Compound & Method & Density [g/cm³] \\
\hline
amorphous Sb30As15S55 & an ML model of a learned potential & 3.86 \\